Values estimated by a neural network

C14H8MnN8 in R3m / ML-r2SCAN+rVV10 / C11: 22 GPa
La3Ac5S8 (lanthanum actinium sulfide) in R-3m / ML-DFT (r2SCAN) / C11: 126 GPa
intermetallic RuPt3 in R-3m / ML-DFT (r2SCAN) / C11: 461 GPa
intermetallic Ti5Fe7AgPt3 in Pm / ML-DFT (r2SCAN) / C11: 245 GPa